Machine-learning estimates, not calculations

{"compound": "cubic HfMo₂(100) on tetragonal HfH₂(101)", "method": "surrogate r2SCAN+rVV10", "ideal work of separation [J m⁻²]": 3.21}
{"compound": "Fd-3m LaRh2(110) on P6/mmm HfB2(0001)", "method": "surrogate r2SCAN+rVV10", "ideal work of separation [J m⁻²]": 4.93}
{"compound": "tetragonal ZrH₂(101) on tetragonal Nb₅Te₄(110)", "method": "surrogate r2SCAN+rVV10", "ideal work of separation [J m⁻²]": 1.05}
{"compound": "Li-terminated LiAlO₂(101)–Zr(0001) interface", "method": "surrogate r2SCAN+rVV10", "remark": "this method failed a lab check: a work of adhesion's change between two substrates", "ideal work of separation [J m⁻²]": 1.21}
{"compound": "Fd-3m NdPt2(111) on P63/mmc LiO(0001)", "method": "surrogate r2SCAN+rVV10", "remark": "this method failed a lab check: work of separation", "ideal work of separation [J m⁻²]": 4.17}
{"compound": "I-42m V3S(110) on Pm-3m LuPd(100)", "method": "surrogate r2SCAN+rVV10", "ideal work of separation [J m⁻²]": 2.75}
{"compound": "cubic Ir₂P(100) on rhombohedral Ba₃V₂O₈(01-12)", "method": "surrogate r2SCAN+rVV10", "remark": "this method failed a lab check: work of separation", "ideal work of separation [J m⁻²]": 1.03}
{"compound": "cubic CoSi₂(111) on cubic HfRu(110)", "method": "surrogate r2SCAN+rVV10", "ideal work of separation [J m⁻²]": 4.08}